Predictions of a model fitted to DFT for known or invented materials (not calculations).

formula  space group  case  theory  remark  result
Sr10Al6Si13N30  No. 1  -  ML-r²SCAN shifted to the HSE06 gap  -  E_onset (direct absorption, α = 1/μm) 4.41 eV
AlAs  F-43m  Eu on Al's site, in the growth that favours it most  ML-r²SCAN with HSE06 band edges  further charges may be stable  ΔEf(q = -1) with the Fermi energy at the VBM 3.72 eV
CoRu8  No. 139  -  ML-DFT-r2SCAN  -  net spin moment 0.000 μ_B/atom
Ca7LaGa8Au16  P-4m2  -  ML-DFT-r2SCAN  -  cohesive energy of the solid 3.64 eV/atom
AlN(0001) contacted by Sc5Si3  -  -  ML-r²SCAN with HSE06 band edges  this method failed a lab check  Schottky barrier height for holes 3.34 eV
NbMo2Te5I  No. 59  -  ML-DFT-r2SCAN  -  volume per atom 28.3 Å^3/atom
ZnCo2Cd3O12  Cmmm  -  ML-DFT-r2SCAN  -  highest magnetic moment on any atom 1.55 Bohr magnetons
CsHBrF  R3  -  ML-r²SCAN+rVV10 shifted to the HSE06 gap  -  Abbe number Vd 44.6
Mn6Ta2Mo  No. 147  -  ML-DFT-r2SCAN  -  net spin moment 0.001 μ_B/atom
MgIr3In2  No. 123  -  ML-DFT-r2SCAN  -  elastic constant C33 274 GPa
Ba12Al7Fe3Cu6Mo3  No. 5  -  ML-DFT-r2SCAN  probably metallic, and in good metals electrons carry most of the heat  amorphous limit of the lattice thermal conductivity 0.401 W/m·K
Sr3LuB9O18  No. 107  -  ML-DFT-r2SCAN  -  me* (∥ ab) 0.62 m_0
SrPu(PS4)2  No. 12  -  ML-r²SCAN shifted to the HSE06 gap  -  ideal solar conversion efficiency of a 0.5 micron thick PV cell without phonon-assisted absorption 24.6 %
ferroelectric orthorhombic HfO2(100) on Ag2O(100)  -  -  ML-r²SCAN+rVV10 with HSE06 band edges  -  band offset CBM(HfO2) − CBM(Ag2O) 3.33 eV
PtVS2  No. 166  -  ML-r²SCAN+U  -  E-modulus 162 GPa
Te10H9B3O2Se2  No. 2  -  ML-r²SCAN+rVV10  -  energy separation ΔE to the next valence band 0.118 eV
V6MgRh  No. 38  -  ML-DFT-r2SCAN  -  charge-current spin polarization Pj 1 %
Rb2CdAsH  P42/m  -  ML-r²SCAN+SOC  -  spin-splitting parameter α of the valence band 0.0000 eV Å
La12Au2S23  No. 2  -  ML-DD-r²SCANH with spin-orbit coupling  -  bandgap difference (lowest direct − fundamental, DD-r2SCANH) 0.058 eV
Fr2HgGeTe4  No. 121  -  ML-r²SCAN+rVV10  -  elastic constant C44 9.9 GPa
FeGeIrRh  Pmm2  -  ML-DFT-r2SCAN  -  density of states at the Fermi level with spin-orbit coupling 0.485 per eV per atom
BaIn2Sn3  C2/m  -  ML-DFT-r2SCAN  -  width of the hyperbolic frequency range 0.000 eV
NbZnSi18Ge4  P4/mmm  -  ML-DFT-r2SCAN  -  solar absorptance of an opaque sample 57.2 %
GeCuSe2  C2/m  -  ML-DFT-r2SCAN  -  plasma frequency along the direction where it is lowest 1.58 eV
RbCaMgTl2F7  No. 2  -  ML-r²SCAN+SOC  -  conduction-electron spin splitting 0.0 meV
RhSnS  P21/c  As on S's site  ML-DFT-HSE06  further charges may be stable  (0/-1) acceptor level below the conduction band 0.54 eV
Ge3WO8  No. 3  -  ML-DFT-r2SCAN  -  maximum piezoelectric energy-harvesting figure of merit (FOM) 1.53 GPa
In2MnO4  No. 43  -  ML-r²SCAN+U  -  maximum local spin magnetic moment μ_spin within a sphere 4.15 Bohr magnetons
CdZn2S3  No. 43  -  ML-DFT-r2SCAN  -  effective longitudinal optical phonon frequency 39.1 meV
CoFe4O8  No. 12  at a temperature of 300 K  ML-r²SCAN+U  -  median group velocity of heat-carrying phonons 3.81 km/s
K5PaS5  No. 12  -  ML-r²SCAN+rVV10  -  ΔEf with SOC -1.61 eV/atom
InPSe3S  No. 1  -  ML-r²SCAN+rVV10  -  vib. free energy (1000 K) -406 meV per atom